Surrogate-model predictions for known or invented materials (not simulated directly).

platinum oxide PtO3 (Im-3) by ML-r2SCAN meta-GGA → energy of formation -0.2 eV per atom